Estimates for ideal, clean interfaces

fcc Au (100) on top of orthorhombic CsPbBr3 (010) / ML-estimated r2SCAN+rVV10 (remark: this method failed a lab check: work of separation) / work of separation 0.68 J/m^2
orthorhombic ZrPtGe (100) on top of Heusler Co2MnGe (100) / ML-estimated r2SCAN+rVV10 / work of separation 4.51 J/m^2